A fitted model's guesses for known or invented materials (not simulated directly)

[ML-r2SCAN+rVV10 with HSE06 band edges] Li2O(110) (antifluorite type) covered by Re(0001): Ec − EF at the interface = 3.39 eV
[ML-DFT-r2SCAN] CaNi2Sb2 [P2/m]: unscreened plasma frequency = 4.16 eV
[ML-r2SCAN+rVV10] Er10Si2Ge3S5 [P3m1] (remark: 4f levels left out): estimated energy gap = 0.00 eV
[ML-r2SCAN with HSE06 band edges] film of ZrW2 on Si(110), with Be segregation (remark: this method failed a lab check): Ec − EF at the interface = 0.40 eV
[ML-DFT-HSE06] C10H20CuN2O6 [P2_1/c, #14], missing carbon atom (remark: further charges may be stable): transition level ε(-/0) measured from the VBM = 3.02 eV
[an ML model of a learned potential] a-Ge45Si15Te20Se20: specific mass = 4.56 g/cm^3
[ML-r2SCAN with hybrid band edges] a-Ba2Y2O5 on InGaP2 (remark: a learned potential made the glass; this method failed a lab check): electron barrier height = 1.34 eV
[ML-DFT-r2SCAN] Sc3Cd8 [I4/mmm, #139]: estimated energy gap = 0.00 eV
[ML-r2SCAN+rVV10 with HSE06 band edges] AlPO4(10−12) (berlinite type) covered by Pt(111): Ec − EF at the interface = 3.72 eV
[ML-r2SCAN+rVV10] a-Hf0.49Al0.39Zr0.12O1.182N0.415 (remark: a learned potential made the glass): ΔEf = -2.98 eV/atom
[ML-HSE06 + spin-orbit coupling] Al0.6875Ga0.3125P0.625Sb0.375/Al0.875Ga0.125P0.5625Sb0.4375 interface on AlAs0.8125P0.1875(001) (remark: this method failed a lab check): conduction band step from Al0.6875Ga0.3125P0.625Sb0.375 to Al0.875Ga0.125P0.5625Sb0.4375 = -0.10 eV
[ML-DFT-HSE06] CaMn2Cr4Se9 [C2], (110) surface, from the bulk band edges: ionization energy = 5.64 eV
[ML-r2SCAN+rVV10] amorphous 37.7La2O3-31.9TiO2-23.2ZrO2-7.2Ta2O5 (mol%) (remark: a learned potential made the glass): ΔEf = -3.63 eV/atom
[ML-r2SCAN with HSE06's shift] a-Sb19Ge22Se44S15 (remark: a learned potential made the glass; this method failed a lab check): estimated Eg (Tauc) = 1.43 eV
[ML-r2SCAN with HSE06 band edges] Ca3BN3 [P4/mmm, #123], lithium on the calcium site (remark: further charges may be stable): transition level ε(-/0) measured from the VBM = 0.15 eV
[ML-DFT-r2SCAN] Ca5YZn6 [Cmmm, #65], neutral missing calcium atom, calcium chemical potential at its upper limit: formation enthalpy = 1.68 eV
[ML-DFT-r2SCAN] Pu5Si3Al [P6_3/mcm, #193], (11-22) surface: E_surf = 1.12 J/m²
[ML-DFT-r2SCAN] Ba2MgPd2 [C2/m, #12]: unscreened plasma frequency = 2.62 eV
[ML-DFT-r2SCAN] KHf2(PO4)3 [R-3c, #167]: electron effective mass = 4.5 m₀
[ML-DFT-r2SCAN] Ac2Se3 [Pnma, #62]: bulk modulus K = 58 GPa
[ML-DFT-r2SCAN] PdFe2 [P63/mmc], (0001) surface: work function φ = 4.34 eV
[ML-r2SCAN+rVV10] tetragonal SnO2(100) with an α-BaCu2S2(001) overlayer (remark: this method failed a lab check): work of separation = 1.16 J/m²
[ML-r2SCAN+rVV10] CaCO3(10−14) (calcite type) covered by Cr(110) (remark: this method failed a lab check): work of separation = 0.92 J/m²
[ML-DFT-r2SCAN] ScGaAlN3 [Cc, #9]: ε(0) = 11.0